Machine-learning estimates, not calculations

* cubic Ca(110)/orthorhombic RuAs2(010) interface: ML-r2SCAN+rVV10 (remark: this method failed a lab check: work of separation) work of separation W_sep 2.44 J m-2